ML-r2SCAN predicts that a BaGe/4H-SiC(000-1) stack has an interface energy of 1.82 J/m².
ML-r2SCAN predicts that SmOsB4 (space group Pbam) has a shear modulus of 191 GPa.
ML-r2SCAN with hybrid band edges gives the a-Ga0.8Sn0.2O1.6/GaN heterojunction (remark: a learned potential made the glass; this method failed a lab check) an electron barrier of -0.37 eV.
ML-HSE06 predicts that cubic Ca3InO4 (space group Fm-3m, cubic) has a predicted band gap of 0.00 eV.
ML-r2SCAN+rVV10 predicts that amorphous Al0.75La0.25O0.83N0.447 (remark: a learned potential made the glass) has a Young's modulus of 132 GPa.
ML-r2SCAN predicts that Na2In2Ag2SbPS8 (space group P1) (at 300 K) has an isotopically pure lattice thermal conductivity of 0.43 W/(m K).
ML-r2SCAN+rVV10 gives beta-cadmium metaphosphate a formation energy of -2.20 eV per atom.
ML-r2SCAN gives the (100) monoclinic Ge3Mn5 surface (space group C2/c, monoclinic) a surface energy of 1.11 J/m².
ML-r2SCAN predicts that the (001) monoclinic F5HoNa8O3 surface (space group C2/m, monoclinic) (remark: 4f levels left out) has an ionization potential of 3.20 eV.
ML-r2SCAN with hybrid band edges gives the a-Y0.6Ga0.4O1.5/InAs heterojunction (remark: a learned potential made the glass; this method failed a lab check) an electron barrier of 2.64 eV.
ML-r2SCAN+rVV10 predicts that orthorhombic In8Te9Tl4 (space group Pnnm, orthorhombic) has a mean electron effective mass of 0.244 electron masses.
ML-HSE06 gives a scandium interstitial in orthorhombic GaO3Sc (space group Pnma, orthorhombic) (remark: further charges may be stable) a transition level above valence band (+1/0) of 5.51 eV.
ML-r2SCAN on a learned potential's paths gives diffusion of interstitial iridium in monoclinic Ir3Zn22 (space group C2/m, monoclinic) (path: the easiest) a migration barrier of 1.07 eV.
ML-r2SCAN predicts that monoclinic AsN8Sn2 (space group C2/m, monoclinic) has a shear modulus of 14.9 GPa.
ML-r2SCAN predicts that orthorhombic MgPd4Pt3Si3Zn (space group Amm2, orthorhombic) has a plasma frequency of 4.38 eV.
ML-r2SCAN+rVV10 predicts that the (20-1) monoclinic HfS4Sn2 surface (space group C2/m, monoclinic) has a surface energy of 0.20 J/m².